Surrogate-model predictions (not calculations)

We ran ML-r²SCAN on amorphous Zr53W30Al17 (remark: a learned potential made the glass) and found that its formation energy is 0.07 eV/atom.
When In0.5625Ga0.4375As/Hg0.5Mg0.5S0.625Te0.375 on InP(001) is calculated with ML-HSE06+SOC (remark: this method failed a lab check), the hole barrier from the first layer into the second is 0.39 eV.
When an Au vacancy in AuP in Imma is calculated with ML-r²SCAN with HSE06 band edges (remark: further charges may be stable), the transition level above valence band (0/-1) is 0.13 eV.
When HfSn2 in Fddd is calculated with ML-r²SCAN, the predicted band gap is 0.00 eV.